All results below come from a machine-learned surrogate that estimates what the named method would give; none is a calculation or measurement. Some random noise has been added.

For a defect pair of Re on the Ga site and In on the Ga site in zinc-blende gallium(III) arsenide, ML-estimated hybrid DFT (HSE06) gives the binding energy (positive if they attract) (between neutral defects) as 0.48 eV.
[ML-estimated hybrid DFT (HSE06)] The pair binding energy (neutral pair from neutral constituents, positive = bound) for the Pt–H complex (Pt_Si–H_O) in zircon-type ZrSiO4 is 2.58 eV.
Applied to a Si–F defect pair (Si_Te–F_Te) in zinc-blende cadmium(II) telluride, ML-estimated hybrid DFT (HSE06) gives the binding energy Eb for neutral defects (isolated defects minus complex) as about 0.97 eV.
As for Fe(i)-Pt(i) in monoclinic ZrO2, the pairing energy for neutral defects (positive = bound) with ML-estimated hybrid DFT (HSE06) comes out at about 0.71 eV.
When the Bi–Fe complex (Bi_O–Fe_Sn) in α-SnO is treated with ML-estimated hybrid DFT (HSE06), the E_bind (neutral pair from neutral constituents, positive = bound) is about 0.69 eV.
[ML-estimated hybrid DFT (HSE06)] The binding energy (positive if they attract) (between neutral defects) for a complex of an interstitial Au atom and an interstitial Zn atom in antiferrodistortive STO is about 2.1 eV.
Next is Sr substituting for Mo and a vacancy on the Se sublattice on neighbouring sites in MoSe₂ monolayer (remark: all defects neutral), where ML-estimated hybrid DFT (HSE06) puts the defect-pair binding energy at about 3.2 eV.
Method: ML-estimated hybrid DFT (HSE06); property: Eb for neutral pair from neutral constituents (positive means attraction); structure: an iron–sulfur defect pair (Fe_i–S_O) in quartz (O2Si) (P3221, #154); value: 0.18 eV.
For the Fe–Te complex (Fe(Al)–Te(As)) in B3 aluminum arsenide, the binding energy of the complex (neutral pair from neutral constituents, > 0 is attractive) expected from ML-estimated hybrid DFT (HSE06) is 0.8 eV.
Applied to an interstitial Mn atom adjacent to substitutional Si on the Ga site in cubic gallium(III) arsenide, ML-estimated hybrid DFT (HSE06) gives the binding energy (neutral defects, energy cost of separating the pair) as 0.30 eV.
For reference, the ML-estimated hybrid DFT (HSE06) binding energy (positive if they attract) (between neutral defects) for Mn on Zn's site next to Re on Zn's site in zinc-blende ZnSe (F-43m) is 0.9 eV.
Estimated neutral-state binding energy for a pair of adjacent defects in MoTe₂ monolayer comprising an adsorbed Ni atom and a single P atom replacing Mo (ML-estimated hybrid DFT (HSE06)): 2.7 eV.
Here the binding energy (positive if bound) for neutral defects for a defect pair of an interstitial vanadium atom and a silicon-on-zirconium substitution in baddeleyite (ZrO2) is given by ML-estimated hybrid DFT (HSE06) as 2.2 eV.
